# Values estimated by a neural network (not simulated directly)

With ML-DFT (r2SCAN), we obtain for ordered Al0.5In0.5B3CF8 [P2_1] (at 300 K) a monoisotopic lattice thermal conductivity of 0.78 W/(m K).
Calculations on Er3NdS6 [P2_1/m] with ML-DFT (r2SCAN) yield a formation energy per atom of -2.44 eV per atom.
Calculations on a (010)-oriented surface of PuNaRb2Cl6 [P2_1/c] (from the bulk band edges) with ML-r²SCAN+U+rVV10 yield an ionization energy of 5.89 eV.
With ML-DFT (r2SCAN), we obtain for RuLiSb [P4/nmm] a predicted bandgap of 0.00 eV.